Estimated by a model fitted to DFT

Calculations on a complex of Nb in place of one Si atom and P replacing a Si atom in α-quartz SiO2 with surrogate HSE06 yield an equilibrium binding energy at the conduction band's bottom of 0.56 eV. Calculations on the nearest-neighbour pair of a single S atom replacing N and an extra O atom between lattice sites in wurtzite AlN (P63mc) with ML-HSE06 yield an equilibrium binding energy at the valence band's top of -0.27 eV.